To the reader: each result here is what a machine-learned model estimates the named functional would give, not a calculation or measurement. Some random noise has been added.

As for a vacancy decorated with two In on adjacent substitutional sites in Ge, the total association energy (energy released when the vacancy and all dopants come together, all species neutral) with ML-estimated HSE comes out at about 2.5 eV.
In ML-estimated HSE, the binding energy Eb for neutral pair from neutral constituents (> 0 is attractive) associated with the Bi-Pt pair (Bi_Ge–Pt_Ge) in zincblende Si0.5Ge0.5 (F-43m, an ordered alloy) is 1.1 eV.
In the case of a pair made of a substitutional bromine impurity and a substitutional molybdenum impurity in diamond cubic silicon, the E_bind for neutral defects (positive if bound) from ML-estimated HSE is 2.1 eV.
Checked the ML-estimated HSE pairing energy for neutral defects (> 0 is attractive) for C on Si's site next to interstitial Ru in zinc-blende SiGe (F-43m, an ordered alloy) and got 0.04 eV.
ML-estimated HSE attachment energy (one extra neutral interstitial joining a neutral cluster, positive if bound) for the defect in germanium (Ge) made by adding the titanium interstitial to a vacant site bordered by four Se in substitutional positions: about 1.5 eV.
For reference, the ML-estimated HSE binding energy E_b (neutral defects, energy cost of separating the pair) for Sc_Si–Sc_Ge in zinc-blende SiGe (compositionally ordered alloy) is about 2.2 eV.
Based on ML-estimated HSE, the binding energy (positive if bound) for neutral pair from neutral constituents for Na on Ge's site next to interstitial Ta in diamond-cubic Ge (Fd-3m) is estimated at 2.43 eV.
The short answer is that the ML-estimated HSE trap binding energy (last interstitial only, all species neutral, positive if trapped) for a single aluminum interstitial added to a single As2V defect in diamond-cubic Ge (Fd-3m) is 4.66 eV.
Note that the ML-estimated HSE binding energy of the added interstitial for one tungsten atom in an interstitial position held at a cluster of four N substituted next to a vacancy in α-Ge (remark: all defects neutral) is 3.79 eV.
We report the ML-estimated HSE pair binding energy (neutral pair from neutral constituents, positive means attraction) for the (Co(Ge)–Co(Ge)) defect complex in zinc-blende Si₀.₅Ge₀.₅ (F-43m, ordered arrangement of the alloy atoms) as 0.21 eV.
System: an O-for-Ge substitution next to a Cr-for-Ge substitution in zinc-blende SiGe (ordered alloy structure); functional: ML-estimated HSE; pair binding energy for neutral defects (isolated defects minus complex): 1.4 eV.
The entry for a cluster of two P and one Be substituted next to a vacancy in diamond cubic Si (Fd-3m) records the ML-estimated HSE vacancy-dopant cluster binding energy (amount by which the neutral cluster lies below all its isolated neutral parts) as 5.1 eV.
For the binding energy (positive if they attract) (between neutral defects) of a Pd_Si-Au_Si pair in zinc-blende GeSi (modeled as an ordered alloy), ML-estimated HSE yields about 0.8 eV.
